formula; space group; theory; negative ratio of transverse to axial strain
Nb₈Ta₆BN₉; P2/m; ML-r2SCAN meta-GGA; 0.271
BeNa₂Se₂; Ibam; ML-r2SCAN+rVV10; 0.284
Ga₃In₄Mg₈Ba₇; P2; ML-r2SCAN meta-GGA; 0.260
MgNF; C2/m; ML-r2SCAN meta-GGA; 0.302
Ta₂Co₉BRu₃; P2; ML-r2SCAN meta-GGA; 0.314
Rh₂RuZrGe; P4/mmm; ML-r2SCAN meta-GGA; 0.314
HfIn₂BaO₆; R3; ML-r2SCAN meta-GGA; 0.325
Mg3Sc3Mn2Pd24; P4/mmm; ML-r2SCAN meta-GGA; 0.348